{"compound": "In₀.₄₃₇₅Al₀.₁₈₇₅Ga₀.₃₇₅As/InAs heterojunction, coherently strained to (001)-oriented In₀.₂₅Al₀.₇₅As", "method": "ML-HSE06+SOC", "remark": "this method failed a lab check", "electron barrier from the first layer into the second [eV]": -0.42}
{"compound": "In₀.₅Ga₀.₅As₀.₂₅P₀.₇₅/InAs₀.₀₆₂₅P₀.₉₃₇₅ heterojunction, coherently strained to (001)-oriented In₀.₁₂₅Al₀.₈₇₅As", "method": "ML-HSE06+SOC", "remark": "this method failed a lab check", "electron barrier from the first layer into the second [eV]": -0.19}
{"compound": "Ge₀.₉₀₆₂₅Sn₀.₀₉₃₇₅/Si₀.₇₁₈₇₅Ge₀.₁₅₆₂₅Sn₀.₁₂₅ heterojunction, coherently strained to (001)-oriented Si₀.₅Ge₀.₅", "method": "ML-HSE06+SOC", "remark": "this method failed a lab check", "electron barrier from the first layer into the second [eV]": -0.24}
{"compound": "AlAs₀.₉₃₇₅Sb₀.₀₆₂₅/GaP₀.₅Sb₀.₅ heterojunction, coherently strained to (001)-oriented GaAs", "method": "ML-HSE06+SOC", "remark": "this method failed a lab check", "electron barrier from the first layer into the second [eV]": 0.30}
{"compound": "Ge/InAs0.875Sb0.125 on GaSb(001)", "method": "ML-HSE06+SOC", "remark": "this method failed a lab check", "electron barrier from the first layer into the second [eV]": -0.06}
{"compound": "GaP/Al0.8125Ga0.1875As on GaAs(001)", "method": "ML-HSE06+SOC", "remark": "this method failed a lab check", "electron barrier from the first layer into the second [eV]": 0.17}
{"compound": "Hg0.0625Zn0.9375S0.875Se0.125/Al0.125Ga0.875As on GaP0.9375Sb0.0625(110)", "method": "ML-HSE06+SOC", "remark": "this method failed a lab check", "electron barrier from the first layer into the second [eV]": 0.09}
{"compound": "GaAs0.5Sb0.5/In0.5Al0.3125Ga0.1875As on In0.75Al0.25As(001)", "method": "ML-HSE06+SOC", "remark": "this method failed a lab check", "electron barrier from the first layer into the second [eV]": -0.11}
{"compound": "AlAs0.5625Sb0.4375/In0.125Ga0.875Sb on GaAs0.1875Sb0.8125(110)", "method": "ML-HSE06+SOC", "remark": "this method failed a lab check", "electron barrier from the first layer into the second [eV]": -0.16}
{"compound": "Zn₀.₂₅Cd₀.₇₅Se/In₀.₇₅Ga₀.₂₅P heterojunction, coherently strained to (110)-oriented GaAs₀.₁₂₅P₀.₈₇₅", "method": "ML-HSE06+SOC", "remark": "this method failed a lab check", "electron barrier from the first layer into the second [eV]": 0.44}
{"compound": "In₀.₃₁₂₅Ga₀.₆₈₇₅As/AlAs heterojunction, coherently strained to (110)-oriented InP", "method": "ML-HSE06+SOC", "remark": "this method failed a lab check", "electron barrier from the first layer into the second [eV]": 0.76}
{"compound": "Al₀.₅₆₂₅Ga₀.₄₃₇₅N/In₀.₂₅Ga₀.₇₅N heterojunction, coherently strained to (0001)-oriented GaN", "method": "ML-HSE06+SOC", "remark": "this method failed a lab check", "electron barrier from the first layer into the second [eV]": -1.32}